Machine-learning estimates, not calculations

Calculations on an interstitial Na atom next to a Sc substitutional on Zr in monoclinic zirconium dioxide with ML-estimated hybrid DFT (HSE06) (remark: shallow levels aren't counted) yield an ε(1+/0) − Ev of 0.4 eV.
With surrogate hybrid DFT (HSE06), we obtain for Sc on Hf's site next to Si on Hf's site in monoclinic HfO2 [P21/c] (remark: shallow levels aren't counted) an ε(1+/0) − Ev of 0.5 eV.
Calculations on an O self-interstitial next to a Ca substitutional on Al in corundum (aluminum oxide) with ML-hybrid DFT (HSE06) (remark: shallow levels aren't counted) yield an ε(0/1-) − Ev of 1.89 eV.